Machine-learning estimates, not calculations

| Compound | Theory | Remark | Ideal work of separation [J/m²] |
|---|---|---|---|
| AlSb(110) with a KErS₂(10-14) overlayer | estimated r²SCAN+rVV10 | - | 0.58 |
| Ba₂OTe(001) with a ZrN(100) overlayer | estimated r²SCAN+rVV10 | this method failed a lab check: work of separation | 0.6 |